These calculated values have been blurred a little, so none is exact

At the approximate HSE06 level, the complex formed by a Cd vacancy and a substitutional Br impurity at the Te site in cubic CdTe shows an E_bind for (Br_Te-V_Cd)^{-} formed from Br_Te^{+} + V_Cd^{2-} (energy cost of separating the pair) of 1.11 eV.
According to approximate HSE06, Ti on In's site next to a vacancy of O in bixbyite In2O3 [Ia-3] has an E_bind for neutral pair from neutral constituents (energy cost of separating the pair) of -0.33 eV.
At the approximate HSE06 level, the complex formed by a substitutional Ta impurity at the Hf site and a substitutional C impurity at the O site in monoclinic ordered Hf0.5Zr0.5O2 [No. 7] (chemically ordered alloy) (remark: some electrons of C_O–Ta_Hf(-5) may be the host's own; some electrons of Ta_Hf(-3) may be the host's own) shows an E_bind for (C_O-Ta_Hf)^{5-} formed from C_O^{2-} + Ta_Hf^{3-} (energy cost of separating the pair) of -0.32 eV.
According to approximate HSE06, the complex formed by interstitial H and a substitutional Cl impurity at the Se site in 2H-WSe2 has an E_bind for (Cl_Se-H_i)^{0} formed from Cl_Se^{0} + H_i^{0} (energy cost of separating the pair) of 0.97 eV.
According to approximate HSE06, B on Si's site next to a vacancy of O in α-quartz SiO2 [P3221] has an E_bind for (B_Si-V_O)^{-} formed from B_Si^{-} + V_O^{0} (energy cost of separating the pair) of -0.28 eV.
At the approximate HSE06 level, the complex formed by a substitutional Na impurity at the Cu site and a substitutional Mg impurity at the Cu site in cuprite (Cu2O) shows an E_bind for (Mg_Cu-Na_Cu)^{+} formed from Mg_Cu^{+} + Na_Cu^{0} (energy cost of separating the pair) of 0.62 eV.
According to approximate HSE06, the complex formed by a substitutional B impurity at the Si site and a substitutional B impurity at the C site in β-SiC has an E_bind for (B_C-B_Si)^{2-} formed from B_C^{-} + B_Si^{-} (energy cost of separating the pair) of -0.65 eV.
According to approximate HSE06, As on Si's site next to B on Ge's site in zinc-blende SiGe [F-43m] (an ordered alloy) has an E_bind for EF = Ev + Eg/2 (energy cost of separating the pair) of 0.71 eV.
At the approximate HSE06 level, Ca on Y's site next to Ca on Y's site in cubic Y2O3 [Ia-3] shows an E_bind for EF = Ev + Eg/2 (energy cost of separating the pair) of -0.53 eV.
According to approximate HSE06, Au on Si's site next to interstitial Fe in diamond cubic Si [Fd-3m] has an E_bind for (Au_Si-Fe_i)^{0} formed from Au_Si^{-} + Fe_i^{+} (energy cost of separating the pair) of 1.25 eV.
At the approximate HSE06 level, the complex formed by a substitutional Lu impurity at the Hf site and a substitutional C impurity at the O site in monoclinic HfO2 [No. 14] shows an E_bind for n-type limit, EF = Ec (energy cost of separating the pair) of -1.16 eV.
At the approximate HSE06 level, the complex formed by interstitial O and a substitutional C impurity at the N site in β-Si3N4 shows an E_bind for (C_N-O_i)^{2+} formed from C_N^{+} + O_i^{+} (energy cost of separating the pair) of 2.72 eV.
According to approximate HSE06, the complex formed by interstitial O and a substitutional Al impurity at the La site in hexagonal La2O3 [No. 164] has an E_bind for (Al_La-O_i)^{+} formed from Al_La^{+} + O_i^{0} (energy cost of separating the pair) of 0.6 eV.
At the approximate HSE06 level, the complex formed by an In vacancy and a substitutional Al impurity at the Ga site in monoclinic ZnGaInO4 [No. 10] (chemically ordered alloy) (remark: Al_Ga–v_In(-2) can rearrange into a lower defect; Al_Ga–v_In can rearrange into a lower defect) shows an E_bind for (Al_Ga-V_In)^{2-} formed from Al_Ga^{0} + V_In^{2-} (energy cost of separating the pair) of 0.24 eV.
At the approximate HSE06 level, the complex formed by a substitutional Ga impurity at the Al site and a substitutional F impurity at the O site in alpha-Al2O3 shows an E_bind for (F_O-Ga_Al)^{+} formed from F_O^{+} + Ga_Al^{0} (energy cost of separating the pair) of -0.06 eV.
According to approximate HSE06, F on N's site next to Mn on Ga's site in wurtzite GaN [P63mc] has an E_bind for EF = Ev + Eg/2 (energy cost of separating the pair) of 1.16 eV.
According to approximate HSE06, F on O's site next to Na on Mg's site in MgO [Fm-3m] has an E_bind for n-type limit, EF = Ec (energy cost of separating the pair) of 0.86 eV.
At the approximate HSE06 level, the complex formed by interstitial H and a substitutional Ge impurity at the Al site in wurtzite AlN [No. 186] shows an E_bind for neutral pair from neutral constituents (energy cost of separating the pair) of 3.26 eV.
According to approximate HSE06, the complex formed by an Al vacancy and a substitutional F impurity at the O site in rhombohedral AlLaO3 [No. 167] (remark: the host may rearrange around F_O–v_Al(+1)) has an E_bind for (F_O-V_Al)^{+} formed from F_O^{+} + V_Al^{0} (energy cost of separating the pair) of 0.95 eV.
According to approximate HSE06, N on P's site next to Si on In's site in zinc-blende InP [F-43m] has an E_bind for (N_P-Si_In)^{+} formed from N_P^{0} + Si_In^{+} (energy cost of separating the pair) of 0.04 eV.
At the approximate HSE06 level, N on O's site next to N on O's site in monoclinic ZrO2 [P21/c] shows an E_bind for (N_O-N_O)^{4+} formed from N_O^{2+} + N_O^{2+} (energy cost of separating the pair) of 3.13 eV.
According to approximate HSE06, the complex formed by a Ge vacancy and a substitutional As impurity at the Ge site in rutile GeO2 (remark: As_Ge–v_Ge can rearrange into a lower defect; v_Ge(-4) may not be converged; v_Ge can rearrange into a lower defect) has an E_bind for (As_Ge-V_Ge)^{3-} formed from As_Ge^{+} + V_Ge^{4-} (energy cost of separating the pair) of 2.06 eV.